# Machine-learning estimates (not calculations)

At the ML-r2SCAN meta-GGA level, the (012) surface of CaSe [P21/m] shows a surface energy of 0.51 J/m2. According to ML-r2SCAN meta-GGA, K2TaMnAl2Si7 [C222] has a modulus of rigidity of 43.4 GPa. At the ML-r2SCAN+rVV10 with HSE06 band edges level, Nb_Ba in Ba3As2S8 [P21/c] (remark: further charges may be stable) shows a (+/0) defect level above the top of the valence band of 1.48 eV. According to ML-r2SCAN+rVV10, amorphous Zr55Nb33Hf12 oxide (remark: a learned potential made the glass) has a mass per unit volume of 5.66 g/cm3. According to ML-r2SCAN+rVV10 with HSE06 band edges, MnBi(10-10) on top of InBr(010) (remark: this method failed a lab check) has an electron Schottky barrier of 0.78 eV. According to ML-r2SCAN+rVV10 with HSE06 band edges, Rb vacancy in RbKSe [Pnma] (remark: further charges may be stable) has a (0/-) defect level above the top of the valence band of 0.89 eV. According to ML-HSE06 on a learned potential's paths, calcium vacancy migration in Ca2Ge7O16 [R-3] (ion charge: 2, path: the easiest) has a migration energy ΔEm of 1.51 eV. At the ML-r2SCAN+rVV10 level, Li2CdAs4O12 [R-3] shows an estimated Eg of 3.52 eV. At the ML-r2SCAN meta-GGA level, the (100) surface of Zn3BeO4 [P-43m] (from the bulk band edges) shows an ionization energy of 5.62 eV. At the ML-r2SCAN+U level, CoTaWO6 [P42nm] shows a modulus of rigidity of 88 GPa. At the ML-r2SCAN with HSE06 band edges level, ZrRuSi on 3C-SiC(110) (remark: this method failed a lab check) shows an electron Schottky barrier of 0.50 eV. At the ML-r2SCAN+rVV10 level, the (001) surface of In6Os3Se8S6 [Pm] shows a work function of 5.55 eV. At the ML-r2SCAN+rVV10 level, neutral V_Se in Fr2SeCl4 [I4/mmm] (μ_Se at the Se-rich limit) shows an energy of formation of 1.38 eV. At the ML-HSE06 + SOC level, the In0.6875Ga0.3125As0.8125Sb0.1875–Hg0.0625Zn0.125Cd0.8125Se heterointerface on GaSb(110) (remark: this method failed a lab check) shows a band offset VBM(first layer) − VBM(second layer) of 0.98 eV. According to ML-r2SCAN+U, MgFe2CuP4O14 [Amm2] (remark: without LO-TO splitting) has a top zone-centre optical mode of 1216 1/cm. At the ML-r2SCAN+D3 level, amorphous Ga24As15Te50Sb11 (remark: a learned potential made the glass) shows a formation energy per atom of -0.14 eV atom⁻¹.